Estimates from a network trained on simulations (not calculations).

orthorhombic RbLaCdSe$_{3}$ in Cmcm, #63 was studied in ML-r2SCAN+rVV10, where its formation energy with SOC equals -1.62 eV per atom.